Estimated by a model fitted to DFT

crystal, case, theory, "pairing energy ((Ba(Hf)–Na(Hf))× formed from Ba(Hf)× + Na(Hf)×, energy released on pairing) [eV]"
baddeleyite-type hafnium dioxide, Ba(Hf)–Na(Hf) center, ML-predicted hybrid DFT (HSE06), 1.99